MgPd<sub>3</sub>Ga<sub>2</sub> (P2<sub>1</sub>2<sub>1</sub>2<sub>1</sub>) by ML-DFT-r2SCAN → compression modulus 133 GPa
Ho2Ir3Al (R-3m) by ML-DFT-r2SCAN (remark: 4f levels left out) → estimated bandgap energy 0.0 eV
InOF (P4/nmm) by ML-r²SCAN+rVV10 → estimated bandgap energy 2.1 eV
BaY2Ga (Amm2) by ML-DFT-r2SCAN → compression modulus 31 GPa
a-SiO<sub>2</sub>/a-HfO<sub>2</sub> interface with Lu–P oxide interlayer (cation ratio 75:25) by ML-DFT-r2SCAN (remark: a learned potential made the glass; this method failed a lab check; the HfO2 is largely crystalline) → Vth change -0.25 V
IrBiTi(1 1 2) surface (Pnma) by ML-DFT-r2SCAN → work function Φ 4.1 eV
SmScHgTl (F-43m), neutral V<sub>Tl</sub> defect, Tl-rich limit by ML-DFT-r2SCAN → E<sub>form</sub> 1.5 eV
CuP<sub>10</sub> (P-1), S<sub>P</sub> defect, at the chemical potential limit most favorable to the defect by ML-r²SCAN+rVV10 with HSE06 band edges (remark: further charges may be stable) → formation energy (E<sub>F</sub> = E<sub>g</sub>/2) 0.8 eV
MgRu<sub>4</sub>Sb<sub>2</sub>S<sub>10</sub> (C2/m) by ML-DFT-r2SCAN → rigidity modulus 50 GPa
In<sub>2</sub>O<sub>3</sub> (R-3c), Pd<sub>O</sub> defect by ML-DD-RSH-CAM (remark: further charges may be stable) → (+/0) CTL above the VBM 3.2 eV
Ni<sub>3</sub>Si contact on CdS(0001) by ML-DFT-r2SCAN → interfacial energy γ 1.2 J m-2
K<sub>7</sub>LiGe<sub>4</sub>F<sub>24</sub> (P1) by ML-DFT-r2SCAN → low-frequency dielectric constant 6.3
La<sub>0.55</sub>Zn<sub>0.31</sub>Pb<sub>0.08</sub>Ta<sub>0.06</sub>O<sub>x</sub> glass by ML-DFT-r2SCAN (remark: a learned potential made the glass) → static k value 23
MgSnAs<sub>2</sub> (I-42d), T = 300 K by ML-r²SCAN+rVV10 → isotope-pure lattice thermal conductivity (LTC) 14 W/(m K)
Ag<sub>2</sub>ZrSn(11-20) surface (P6<sub>3</sub>/mmc) by ML-RPBE → H adsorption energy (RPBE) -0.3 eV
Li<sub>3</sub>HfZr<sub>3</sub>CuSb<sub>4</sub> (P4/nmm) by ML-DFT-r2SCAN → compression modulus 82 GPa
LiClO<sub>4</sub>·H<sub>2</sub>O (C2/c), Eu<sub>Cl</sub> defect by ML-r²SCAN with HSE06 band edges (remark: further charges may be stable) → (0/-) CTL above the VBM 4.2 eV
AlCl·H<sub>2</sub>O (Cmcm), O<sub>i</sub> defect by ML-DFT-HSE06 (remark: further charges may be stable) → (+/0) CTL above the VBM 0.8 eV
Sr<sub>2</sub>ZnSeO<sub>6</sub> (Fm-3m) by ML-r²SCAN+U → estimated bandgap energy 0.8 eV
CuAu(101) in contact with Ta<sub>2</sub>O<sub>5</sub>(100) by ML-r²SCAN+rVV10 with HSE06 band edges → n-type barrier height 0.7 eV
CuGeAsTe (Pca21) by ML-r²SCAN+rVV10, quasi-harmonic to first order → average linear CTE at room temperature (r2SCAN) 9 ppm/K
In<sub>2</sub>O<sub>3</sub>(110) on an YPt<sub>3</sub>(111) substrate by ML-r²SCAN+rVV10 (remark: this method failed a lab check) → work of interfacial separation 2.4 J m-2
Cu(001) on BeO(10−10) (wurtzite structure) by ML-r²SCAN+rVV10 with HSE06 band edges → n-type barrier height 5.2 eV
Ag3Pb2Cl7 (Cmc21) by ML-r²SCAN+rVV10 → effective hole mass 2.4 m0
K<sub>3</sub>SbS<sub>4</sub> (R3c) by ML-r²SCAN and r²SCAN+rVV10 → low-frequency dielectric constant 8
AgDyO<sub>2</sub>(10-10) surface (P6<sub>3</sub>/mmc), from the bulk band edges by ML-DFT-HSE06 (remark: 4f levels left out) → VBM depth below vacuum 6.3 eV
HfMg<sub>3</sub>Pd<sub>2</sub>Rh<sub>2</sub> (P4/mmm) by ML-DFT-r2SCAN → intrinsic resistivity at 300 K 8 micro-ohm cm
SiHfTiZrO<sub>x</sub> glass (Si:Hf:Ti:Zr = 36:27:26:11) by ML-DFT-r2SCAN (remark: a learned potential made the glass) → static k value 13
YAl<sub>3</sub>C<sub>3</sub>(11-20) surface (R3m) by ML-r²SCAN+rVV10 → VBM depth below vacuum 4.2 eV
In<sub>3</sub>Si<sub>14</sub>Sn<sub>3</sub> (P2<sub>1</sub>2<sub>1</sub>2<sub>1</sub>) by ML-DFT-r2SCAN → intraband plasma frequency 1.9 eV
K<sub>2</sub>CaGeO<sub>4</sub> (Pna2<sub>1</sub>), T = 300 K by ML-DFT-r2SCAN → isotope-pure lattice thermal conductivity (LTC) 0.9 W/(m K)
Mo<sub>5</sub>Si<sub>3</sub> contact on AlGaSb<sub>2</sub>(110) by ML-DFT-r2SCAN → interfacial energy γ 1.4 J m-2